Estimates, from a fitted model

Columns: ML-estimated band-gap energy [eV]; ML-estimated enthalpy of formation from the elements [eV/atom]
K3Nb3Tl2Ga2O15: 3.23 -2.25
Sr0.9Pb0.1O: 4.09 -2.85
scandium bromide: 3.95 -1.99
Fe0.9Ca0.1O2H2: 2.77 -1.29
Y0.99Bi0.01O0.7H1.6 [Fm-3m]: 2.01 -1.78
Al0.68In0.32Se: 2.25 -0.88
Be0.18Fe0.82O: 1.75 -1.72
LiGeB3O7: 6.23 -2.50
AsTeI: 1.28 -0.11
ZnSiSb2: 1.18 -0.06
Al2Se2O7: 5.40 -2.05
Tb3Re0.9Os0.1O7: 1.10 -3.23
Al2.2Ga0.8Si0.0003N3: 5.14 -1.40
NiCa2K2Se2O2: 1.70 -1.89
Co0.7Cu0.3Re2O8 [P-3m1]: 2.40 -1.58
La2HfZn0.3Ni0.7O6: 3.66 -3.32